Rough figures, taken from calculations and perturbed at random

Formula; Space group; System; Functional; Result
4H-SiC; P63mc; Al on Si's site next to O on C's site; approximate DFT-HSE06; (+/0) thermodynamic transition level above the valence band edge 2.26 eV
HfSiO4; I41/amd; Al on Si's site next to a vacancy of O; approximate DFT-HSE06; complex binding energy (Al_Si^{-} + V_O^{2-} → (Al_Si–V_O)^{3-}, energy cost of separating the pair) -0.95 eV